Machine-learning estimates for known or invented materials (not first-principles results)

ML-r2SCAN predicts that Ba2YSbO6 (No. 14) has a highest polar longitudinal frequency of 708 cm-1.
ML-r2SCAN predicts that Ba3SeO6 (R-3) has a highest polar longitudinal frequency of 695 cm-1.
ML-r2SCAN gives MgLaTl3OS6 (No. 4) a highest polar longitudinal frequency of 571 cm-1.
ML-r2SCAN and r2SCAN+rVV10 gives Ba4OCl6 (No. 8) a highest polar longitudinal frequency of 392 cm-1.
ML-r2SCAN gives gadolinium magnesium bismuth oxide (GdMg2BiO5) (No. 2) a highest polar longitudinal frequency of 688 cm-1.
ML-r2SCAN gives lithium nickel oxide (Li3NiO3) (No. 136) a highest polar longitudinal frequency of 769 cm-1.
ML-r2SCAN+rVV10 and r2SCAN predicts that barium aluminum selenide (Ba2AlSe4) (No. 14) has a highest polar longitudinal frequency of 410 cm-1.
ML-r2SCAN+rVV10 and r2SCAN predicts that ordered BeGe0.5Sn0.5As2 (No. 82) has a highest polar longitudinal frequency of 535 cm-1.